formula, space group, system, functional, remark, result
W2HfO8, P213, Sm(Hf), ML-HSE06, further charges may be stable; 4f levels left out, transition level above valence band (0/-1) 1.1 eV
Hf2CrK2S6, C2/m, -, ML-r2SCAN+rVV10, -, shear modulus 26 GPa
natrite (Na2CO3), -, -, ML-HSE06, -, formation energy -1.8 eV/atom
AgAs3O8, C2/m, -, ML-HSE06, -, predicted band gap 2.2 eV
Al2ZrP2N2, R3m, -, ML-r2SCAN, -, plasma frequency 2.7 eV
CaSiP2, C2/c, (111) surface, ML-r2SCAN, -, surface energy 0.7 J/m2
W3NpTl2O12, R-3m, -, ML-r2SCAN+U, -, hole mass 6 m_e
CrRbTe2, R3m, -, ML-r2SCAN, -, electron effective mass 0.6 m_e
CuNi3La2P4, P-4m2, -, ML-r2SCAN, -, predicted band gap 0.0 eV
Zn12Al27Ti18Sr5Ge8, I4/mcm, -, ML-r2SCAN, -, resistivity at 300 K 82 μΩ cm
TbN3O9, P21/c, -, ML-r2SCAN+rVV10, -, shear modulus 16 GPa
SrCrO4, P213, -, ML-r2SCAN, -, electronic permittivity by r2SCAN 3.2
Sn13Ba3, Amm2, -, ML-r2SCAN, -, bulk modulus 36 GPa
Ag15Te8P3Se6, Amm2, -, ML-r2SCAN, -, shear modulus 11 GPa
ZnBeGe2As4, I-4, "V(Zn), growth conditions giving the lowest defect formation energy", ML-r2SCAN with HSE06 band edges, further charges may be stable, formation energy with Fermi level in mid gap 1.2 eV
trigonal CaCd2P2 (10-11)/rhombohedral AgInO2 (11-20) junction, -, -, ML-r2SCAN+rVV10 with HSE06 band edges, -, valence offset (film less substrate) 1.3 eV